{"formula": "Sb2AsS2(20-1) [C2/m] with an YMg(110) [Pm-3m] overlayer", "xc": "ML-r2SCAN+rVV10 with HSE06 band edges", "remark": "this method failed a lab check", "n-type Schottky barrier [eV]": 0.26}
{"formula": "Se8H7F3O", "sg": "#19", "xc": "ML-r2SCAN+rVV10", "predicted energy gap [eV]": 2.24}